Machine-learning estimates, not calculations

## monoclinic HfO2 (P21/c), Sc on Hf's site next to Si on O's site
estimated hybrid DFT (HSE06) results
remark: shallow levels aren't counted
transition level above valence band (-2/-3): 3.83 eV

## theta-Al₂O₃ (C2/m), (Na_Al–Crᵢ) defect complex
ML-estimated hybrid DFT (HSE06) results
binding energy (positive if they attract) (Na_Al(0) + Cr_i(+2) → Na_Al–Cr_i(+2)): 2.65 eV